Q: What does ML-r2SCAN+rVV10 with HSE06 band edges give for Cd(0001) on top of BiOCl(001)?
A: The barrier height ΦBn is -0.17 eV.

Task: estimate the ML-r2SCAN with hybrid band edges result for a-Al0.5Hf0.5O1.07N0.46/1L-MoTe2 (remark: a learned potential made the glass; this method failed a lab check).
Answer: CBO (barrier for electrons) 1.44 eV

Task: estimate the ML-r2SCAN+rVV10 result for amorphous Se42Sb31Ag18Te9 (remark: a learned potential made the glass).
Answer: mass per unit volume 6.02 g cm⁻³

Q: What does ML-r²SCAN give for a-SiO2/a-HfO2 (oxide layer: 50% Tc + 50% Mg) (remark: a learned potential made the glass; this method failed a lab check; the HfO2 is largely crystalline)?
A: The gate threshold voltage shift is -0.288 V.

Q: What does an ML model of a learned potential give for amorphous Si0.84Sr0.16O1.6N0.16?
A: The density (d) is 2.69 g cm⁻³.

Task: estimate the ML-r2SCAN with HSE06's shift result for amorphous ZrO2-TiO2-Nb2O5 (molar ratio 59.2:29.1:11.7) (remark: a learned potential made the glass; this method failed a lab check).
Answer: predicted Tauc band gap 4.27 eV

Task: estimate the ML-r2SCAN+rVV10 result for AgMg(110) on SiC(11−20) (4H structure) (remark: this method failed a lab check).
Answer: ideal work of separation (W_sep) 2.03 J/m^2

Task: estimate the ML-r2SCAN+rVV10 with HSE06 band edges result for the point defect S_{Fe} in FeInS3 [Cmc21] (remark: further charges may be stable).
Answer: donor level (+/0) above Ev 0.77 eV

Q: What does ML-r²SCAN give for a (010)-oriented Fe3Sc2Si5 surface [Ibam]?
A: The work function Φ is 4.19 eV.

Task: estimate the ML-r2SCAN+rVV10 result for amorphous Sn53Ba24Ge23 (remark: a learned potential made the glass).
Answer: ΔEf -0.25 eV/atom

Task: estimate the ML-r2SCAN+rVV10 result for Cs2NaAsTe3 [C2/c] (temperature: 300).
Answer: isotopically pure average lattice thermal conductivity at 300 K (r2SCAN, BTE) 0.313 W/m·K

Q: What does ML-r²SCAN give for Yb and Mg on each other's sites in MgYbGe [Cccm] (charge: 0)?
A: The site-exchange energy for two neighboring atoms is 1.07 eV.